# Properties predicted by machine learning for materials that may not exist (not simulated directly)

formula; space group; case; theory; remark; result
a-Ag₂₀Sb₁₅W₁₂Se₅₃; -; -; ML-r²SCAN+rVV10; a learned potential made the glass; material density 6.63 g/cc
SiGe(110) covered by RhAs; -; -; ML-r²SCAN with HSE06 band edges; this method failed a lab check; n-type barrier height 0.76 eV
Pd-Ag-Zn compound Pd₅Ag₂Zn; I4/mmm; (112) facet; ML-r2SCAN; -; surface energy γ 1.43 J m⁻²
S₃SbY; P2₁/m; -; ML-r²SCAN+rVV10; without LO-TO splitting; highest Γ-point phonon frequency 322 cm-1
ZnO2; Pa-3; -; ML-r2SCAN; -; average linear thermal expansion coefficient at 300 K 9.2 ppm/K
Y₂MgS₄ (yttrium magnesium sulfide); Fd3̄m; -; ML-r2SCAN; without LO-TO splitting; highest Γ-point phonon frequency 344 cm-1
Ba-Al-Sn compound Ba₂AlSn₃; Cm; -; ML-r2SCAN; -; estimated band gap 0.00 eV
rhombohedral Ti₅Al₂C₃(0001)/zircon-type TaBO₄(110) contact; -; -; ML-r²SCAN+rVV10 with HSE06 band edges; this method failed a lab check; n-type barrier height 0.94 eV
Au-In-Bi compound Au₃InBi₂; R3̄m; (022̄1) facet; ML-r2SCAN; -; workfunction 4.30 eV
V4W3Ru2; P-3m1; (0001) surface; ML-r2SCAN; -; Ead of H using r²SCAN -0.88 eV
Pt2Si on ZnTe(110); -; -; ML-r²SCAN with HSE06 band edges; this method failed a lab check; n-type barrier height 1.18 eV
amorphous 63.9SiO₂–28.6La₂O₃–7.5Al₂O₃ (mol%); -; -; ML-r2SCAN; a learned potential made the glass; energy of formation per atom -3.33 eV atom⁻¹
γ-Sr₂GeSe₄(010) with a tetragonal Ni₂B(211) overlayer, fit 3; -; -; ML-r²SCAN+rVV10; this method failed a lab check; ideal work of separation (W_sep) 1.12 J m⁻²
NaCoRhSe₃ (sodium cobalt rhodium selenide); P2₁/m; -; ML-r2SCAN; -; hole effective mass 2.55 m₀
In solute in Ag at 450 K; -; -; ML-r2SCAN; -; GB segregation free energy -0.14 eV
Hf; P6₃/mmc; Ge as a dilute alloying solute; ML-r2SCAN; -; E_sol relative to the pure solute element -0.63 eV
Ge(111) covered by YIn; -; -; ML-r2SCAN; -; interface energy -0.44 J m⁻²
GeO₁₆Zr₇; Immm; (010) facet, from the bulk band edges; ML-r2SCAN; -; ionization potential 7.57 eV
amorphous 59.2SiO₂–21.1Y₂O₃–19.7Al₂O₃ (mol%); -; -; ML-r2SCAN; a learned potential made the glass; energy of formation per atom -3.25 eV atom⁻¹
a-Si₀.₄Ta₀.₃₁Y₀.₂₉O₁.₃₈₈N₀.₄₁₅; -; -; an ML model of a learned potential; -; mass density ρm 5.27 g/cc
RaSnHg₄S₈ (radium tin mercury sulfide); P2₁; -; ML-r2SCAN; without LO-TO splitting; highest Γ-point phonon frequency 402 cm-1
ZnHgS₂ (zinc mercury sulfide); Pmn2₁; 300 K; ML-r²SCAN+rVV10; -; phonon thermal conductivity of the isotopically pure crystal 1.31 W m⁻¹ K⁻¹
amorphous Ca0.6Hf0.4O1.02N0.25 on 4H-SiC; -; -; ML-r²SCAN with hybrid band edges; "a learned potential made the glass; this method failed a lab check"; electron barrier height -0.13 eV
La₂HfO₅ (lanthanum hafnium oxide); Cmcm; (110) facet, from the bulk band edges; ML-r2SCAN; -; ionization potential 5.47 eV